Estimates, from a fitted model

compound | ML-estimated band gap [eV]
K0.01Cs1.99NaScI6 | 3.01
NaSm3SiO7 | 5.60
Cs2TiBr3.6Cl2.4 | 1.87
Sb8Br2O11 | 2.86
Ba0.75Ca0.25Ga2SnSe6 | 2.08
K3Eu3Si5H6Se13 | 2.12
LiPrSi4O10 | 7.28
NaZn0.46Sn1.54O4 | 3.52
NbO0.89N0.9Ga0.1 | 1.36
Sr0.9Pb0.1VO3 | 0.78
NaSmHgSe3 | 2.19
SrCu2GeO4 (P32) | 2.45
RbGaO2 | 4.88
Cd3As0.42P1.58 | 0.40
InAs0.57P0.43 (I-42d) | 0.79
Rb6Lu2Te3H24 | 3.14
Ba2Sb2O7 | 3.83
Al1.9Mn0.1O3 | 5.55
Ag3Pr(AsS4)2 | 1.86
Ge0.1Pb0.9Se0.94S0.06 | 0.27
CsSmZn0.1Cd0.9Se3 | 2.44
KNiBr4 | 1.76
Na0.1K0.9AsSe2 | 1.89
InAg(SO4)2 (P2/c) | 4.10
Zn0.15Cd0.85Ga2S4 | 3.44
NaNb2PO10 | 3.32
CaMgSO | 4.82
V2MgNb2W2O17 | 2.74
BaZn2N2 | 1.42
Eu0.6Ba0.4Se | 2.19
EuInTlSe4 (Ama2) | 1.43
Cs0.44Rb0.56I | 5.72